# Predictions of a model fitted to DFT for real and hypothetical materials (not simulated directly)

When a crystalline TaN gate on amorphous HfSiO<sub>4</sub> is calculated with ML-DFT (r2SCAN) (remark: a learned potential made the glass; this method failed a lab check), the effective work function is 4.97 eV.
When a TiRu gate on amorphous ZrO<sub>2</sub> is calculated with ML-DFT (r2SCAN) (remark: a learned potential made the glass; this method failed a lab check), the effective work function is 3.94 eV.
When a CaZr gate on amorphous HfO<sub>2</sub> is calculated with ML-DFT (r2SCAN) (remark: a learned potential made the glass; this method failed a lab check), the effective work function is 3.26 eV.
When Nb3Lu on amorphous Al2O3 is calculated with ML-DFT (r2SCAN) (remark: a learned potential made the glass; this method failed a lab check), the effective work function is 3.53 eV.
When a HfNb gate on amorphous Al<sub>2</sub>O<sub>3</sub> is calculated with ML-DFT (r2SCAN) (remark: a learned potential made the glass; this method failed a lab check), the effective work function is 3.71 eV.
When a crystalline HfC gate on amorphous Al<sub>2</sub>O<sub>3</sub> is calculated with ML-DFT (r2SCAN) (remark: a learned potential made the glass; this method failed a lab check), the effective work function is 4.40 eV.
We ran ML-DFT (r2SCAN) on a crystalline TiAlN<sub>2</sub> gate on amorphous ZrO<sub>2</sub>, with 4.5 interfacial O atoms per nm² (remark: a learned potential made the glass; this method failed a lab check) and found that its effective work function is 4.65 eV.
When a CoPd gate on amorphous HfSiO<sub>4</sub>, with 4.5 interfacial O atoms per nm² is calculated with ML-DFT (r2SCAN) (remark: a learned potential made the glass; this method failed a lab check), the effective work function is 5.65 eV.
When a Pb<sub>3</sub>Ti gate on amorphous HfO<sub>2</sub>, with 7 interfacial O atoms per nm² is calculated with ML-DFT (r2SCAN) (remark: a learned potential made the glass; this method failed a lab check), the effective work function is 4.38 eV.
We ran ML-DFT (r2SCAN) on BiY on amorphous ZrO2 (remark: a learned potential made the glass; this method failed a lab check) and found that its effective work function is 3.53 eV.
When a crystalline Hf<sub>3</sub>SrC<sub>4</sub> gate on amorphous SiO<sub>2</sub> is calculated with ML-DFT (r2SCAN) (remark: a learned potential made the glass; this method failed a lab check), the effective work function is 3.28 eV.
We ran ML-DFT (r2SCAN) on a crystalline Co<sub>3</sub>Mo gate on amorphous ZrO<sub>2</sub>, with 2 interfacial O atoms per nm² (remark: a learned potential made the glass; this method failed a lab check) and found that its effective work function is 4.39 eV.
When a crystalline WZr gate on amorphous Al<sub>2</sub>O<sub>3</sub> is calculated with ML-DFT (r2SCAN) (remark: a learned potential made the glass; this method failed a lab check), the effective work function is 3.77 eV.
When a GaV gate on amorphous HfO<sub>2</sub>, with 4.5 interfacial O atoms per nm² is calculated with ML-DFT (r2SCAN) (remark: a learned potential made the glass; this method failed a lab check), the effective work function is 4.43 eV.
When a La<sub>3</sub>Ag gate on amorphous ZrO<sub>2</sub> is calculated with ML-DFT (r2SCAN) (remark: a learned potential made the glass; this method failed a lab check), the effective work function is 3.58 eV.
We ran ML-DFT (r2SCAN) on a Nb<sub>3</sub>Ta gate on amorphous ZrO<sub>2</sub> (remark: a learned potential made the glass; this method failed a lab check) and found that its effective work function is 3.92 eV.